{"compound": "CsLaS2", "space_group": "C2/c", "system": "(11-1) surface plane", "method": "ML-r2SCAN", "valence band maximum below the vacuum level [eV]": 4.37}
{"compound": "Ti8FeNi3", "space_group": "I4mm", "method": "ML-r2SCAN", "predicted energy band gap [eV]": 0.00}
{"compound": "NaGaS2", "space_group": "I-42d", "method": "ML-r2SCAN+rVV10", "isotopically pure average lattice thermal conductivity at 300 K (r2SCAN, BTE) [W/mK]": 2.21}
{"compound": "Ge7Si9", "space_group": "Pm", "system": "Ge-site Li (Li_Ge)", "method": "ML-HSE06", "remark": "further charges may be stable", "acceptor ionization energy (0/-1) [eV]": 0.05}
{"compound": "titanium disilicide (111) (C54 type) with a lanthanum(001) overlayer", "method": "ML-r2SCAN+rVV10", "remark": "this method failed a lab check", "work of separation W_sep [J/m^2]": 2.67}
{"compound": "gold(111) (Fm-3m)/magnesium aluminate (100) (Fd-3m) interface", "method": "ML-r2SCAN+rVV10 with HSE06 band edges", "remark": "this method failed a lab check", "electron injection barrier [eV]": 3.40}
{"compound": "a-Ti0.74La0.22B0.04O1.87", "method": "ML-r2SCAN", "remark": "a learned potential made the glass", "ε(0)": 28.1}
{"compound": "niobium diarsenide (001) (C2/m)/Ca3VN3(100) (Cmcm) interface", "method": "ML-r2SCAN+rVV10 with HSE06 band edges", "remark": "this method failed a lab check", "electron injection barrier [eV]": 1.05}
{"compound": "CrFe2O6", "space_group": "P42/mnm", "method": "ML-HSE06", "predicted energy band gap [eV]": 0.82}
{"compound": "CuZn2AlSe4", "space_group": "I-42m", "system": "Tb on Cu's site, in the growth that favours it most", "method": "ML-r2SCAN with HSE06 band edges", "remark": "further charges may be stable", "defect formation energy at mid-gap [eV]": 2.76}
{"compound": "gold(100)/monolayer bismuth selenide contact", "method": "ML-r2SCAN+rVV10", "unrelaxed interfacial cleavage energy [J/m^2]": 0.76}
{"compound": "Li2Ca2US6", "space_group": "C2/m", "method": "ML-r2SCAN+rVV10", "electron effective mass [m₀]": 19.6}
{"compound": "CuMn2Fe2VS8", "space_group": "Imm2", "method": "ML-r2SCAN", "incompressibility [GPa]": 78}
{"compound": "CaCu4SbP2", "space_group": "P2/m", "system": "(001) surface plane", "method": "ML-r2SCAN", "work function [eV]": 3.99}
{"compound": "monolayer ZrSe2 on TiC(100)", "method": "ML-r2SCAN+rVV10", "unrelaxed interfacial cleavage energy [J/m^2]": 0.54}
{"compound": "MgAmO4", "space_group": "P2/c", "system": "V_Mg migration, ion charge: 2, path: the easiest", "method": "ML-r2SCAN on a learned potential's paths", "migration barrier [eV]": 1.62}